Surrogate-model predictions

We ran ML-r2SCAN+rVV10 on the hexagonal MnAs(10-10)/orthorhombic ScGe2(001) interface and found that its work of separation is 1.5 J/m2.

We ran ML-r2SCAN+rVV10 on P-31m Ta2N(10-10) on Cmcm NiB(110) and found that its work of separation is 3.7 J/m2.

When Pmn21 WTe2(001) on P213 CoSi(110) is calculated with ML-r2SCAN+rVV10, the work of separation is 0.6 J/m2.

We ran ML-r2SCAN+rVV10 on the hexagonal Mg(10-11)/tetragonal MnIr(110) interface and found that its work of separation is 3.1 J/m2.

We ran ML-r2SCAN+rVV10 on the hexagonal ScB2(11-20)/orthorhombic FeAl6(001) interface and found that its work of separation is 2.8 J/m2.

When the trigonal CaI2(0001)/cubic Na2S(111) interface is calculated with ML-r2SCAN+rVV10, the work of separation is 0.2 J/m2.

We ran ML-r2SCAN+rVV10 on W(110) bonded to B-terminated ReB2(0001) (remark: this method has passed no lab check, and failed one on pairs that react) and found that its work of separation is 4.9 J/m2.

We ran ML-r2SCAN+rVV10 on the body-centered tetragonal In(001)/wurtz-stannite AgCd2GaS4(010) interface (remark: this method failed a lab check: work of separation) and found that its work of separation is 0.6 J/m2.

We ran ML-r2SCAN+rVV10 on the cubic Mo3Ge(100)/hexagonal Nd(0001) interface and found that its work of separation is 3.1 J/m2.

When the cubic FeRh(110)/orthorhombic BaPd(111) interface is calculated with ML-r2SCAN+rVV10, the work of separation is 2.1 J/m2.

We ran ML-r2SCAN+rVV10 on Pm-3m CoAl(110) on Pnma LaGaO3(100) (remark: this method failed a lab check: work of separation) and found that its work of separation is 1.5 J/m2.

When P6/mmm LaGa2(0001) on Fm-3m Rb2PbCl6(111) is calculated with ML-r2SCAN+rVV10 (remark: this method failed a lab check: work of separation), the work of separation is 3.6 J/m2.

We ran ML-r2SCAN+rVV10 on the hexagonal Ta2AlC(0001)/trigonal Ge2As2Te5(0001) interface (remark: this method failed a lab check: work of separation) and found that its work of separation is 2.2 J/m2.

We ran ML-r2SCAN+rVV10 on the tetragonal Hf2Si(211)/hexagonal WSe2(0001) interface (remark: this method failed a lab check: work of separation) and found that its work of separation is 0.8 J/m2.

When the tetragonal W2B(001)/cubic GaP(100) interface is calculated with ML-r2SCAN+rVV10 (remark: this method failed a lab check: work of separation), the work of separation is 3.9 J/m2.

When P-3m1 BaMg2As2(0001) on R-3m RbLuS2(10-14) is calculated with ML-r2SCAN+rVV10, the work of separation is 0.7 J/m2.

We ran ML-r2SCAN+rVV10 on the hexagonal Y5Ge3(10-10)/tetragonal Ni3P(110) interface and found that its work of separation is 2.8 J/m2.

When Pm-3m HoTl(111) on Pm-3m NdCd(110) is calculated with ML-r2SCAN+rVV10, the work of separation is 1.9 J/m2.

When the SiO2(100) (P41212)/cubic SrCl2(110) interface is calculated with ML-r2SCAN+rVV10, the work of separation is 1.8 J/m2.

We ran ML-r2SCAN+rVV10 on P63/mmc Ti2InN(0001) on Pm-3m MgPd(110) and found that its work of separation is 3.4 J/m2.

We ran ML-r2SCAN+rVV10 on the orthorhombic IrSi(011)/hexagonal LaGa2(10-12) interface and found that its work of separation is 2.6 J/m2.

When Zr(0001) on ZrN(110) (rock salt structure) is calculated with ML-r2SCAN+rVV10 (remark: this method has passed no lab check, and failed one on pairs that react), the work of separation is 3.9 J/m2.

We ran ML-r2SCAN+rVV10 on the tetragonal CaMoO4(001)/X1-La2SiO5(100) interface and found that its work of separation is 0.8 J/m2.

We ran ML-r2SCAN+rVV10 on the cubic YIr2(110)/half-Heusler ZrCoBi(110) interface (remark: this method failed a lab check: work of separation) and found that its work of separation is 3.3 J/m2.